Task: estimate the ML-r²SCAN+rVV10 result for HfInLiBr₆ [P3̄1c].
Answer: heat of formation -1.43 eV/atom

Task: estimate the ML-optB86b-vdW result for GaScO₃ [Pna2₁].
Answer: heat of formation -2.87 eV/atom